Estimates, from a fitted model

# ML-estimated enthalpy of formation from the elements [eV/atom]; ML-estimated average volume per atom [Å³]; ML-estimated thermal expansion coefficient [10⁻⁶/K]; ML-estimated thermal conductivity [W/(m K)]
BiCo = 0.10 18.6 14 15.9
Gd2C2O7 = -2.8 11.7 13 2.25
Pr2Li3Sb3 = -1.0 25 17 2.10
YbK2Br5 = -2.1 35 27 0.92
Ag3SbTe3 = -0.12 28 18 0.280
Ga2Sb3 = -0.19 28 9 4.90
H5SbSe3Br2 = -0.20 21 28 0.92
AlCl12Cs4Hg2Na = -1.8 30 32 0.384
Mg5Ga3 = -0.17 19.9 22 31.2
AlAgH2CO5 [Imma] = -1.7 10.0 16 1.40
silver dichloride = -0.47 24 26 0.78
BeTiTe3 = -0.68 25 17 1.67
HfF2 [I4/mmm] = -3.0 12.9 11 6.4
CrLi2S4 = -0.9 20 21 2.28
Ag9TlS5 [R-3c, rhombohedral] = -0.14 20 21 0.229
BiS0.94Se0.06I = -0.40 30 22 0.68